Predictions of a model fitted to DFT (not first-principles results)

When Ba₂Hf₃S₈ (C2/m, #12) is calculated with ML-r2SCAN+rVV10 shifted to the HSE06 gap, the onset of direct absorption at 10 per μm is 3.23 eV.
When Ca₂TmSbO₆ (P2₁/c, #14) is calculated with ML-r2SCAN shifted to the HSE06 gap, the onset of direct absorption at 10 per μm is 6.48 eV.
When C₆H₁₄N₄ (P2/m, #10) is calculated with ML-r2SCAN+rVV10 shifted to the HSE06 gap, the onset of direct absorption at 10 per μm is 5.78 eV.
When BaZr3O4N2 (Cm) is calculated with ML-r2SCAN shifted to the HSE06 gap, the onset of direct absorption at 10 per μm is 4.36 eV.
When ordered Hf₀.₁₂₅Zr₀.₈₇₅Sc₂TaN₅ (P1̄, #2) is calculated with ML-r2SCAN shifted to the HSE06 gap, the onset of direct absorption at 10 per μm is 2.57 eV.
When Li₅FeTe₂O₈ (C2, #5) is calculated with ML-r2SCAN+U shifted to the HSE06 gap, the onset of direct absorption at 10 per μm is 3.75 eV.
When NaNiUO₄ (I4mm, #107) is calculated with ML-r2SCAN+U shifted to the HSE06 gap, the onset of direct absorption at 10 per μm is 4.76 eV.
We ran ML-r2SCAN+rVV10 shifted to the HSE06 gap on SrGeS₂ (P2₁/c, #14) and found that its onset of direct absorption at 10 per μm is 2.87 eV.
We ran ML-r2SCAN shifted to the HSE06 gap on LiAcTaN₃ (Cmcm, #63) and found that its onset of direct absorption at 10 per μm is 2.54 eV.
When ScNbSi₂O₈ (I4̄m2, #119) is calculated with ML-r2SCAN shifted to the HSE06 gap, the onset of direct absorption at 10 per μm is 5.14 eV.
We ran ML-r2SCAN+rVV10 shifted to the HSE06 gap on CrSO₂Br (Pmmn, #59) and found that its onset of direct absorption at 10 per μm is 3.34 eV.
We ran ML-r2SCAN+rVV10 shifted to the HSE06 gap on RbBaInP2 (C2/m) and found that its onset of direct absorption at 10 per μm is 2.37 eV.